formula  symmetry  method  bulk modulus B0 [GPa]
FrRbYBiSe₄  P2/m  ML-r2SCAN+rVV10  38.3
MgRe  Pm-3m  ML-r2SCAN+rVV10  138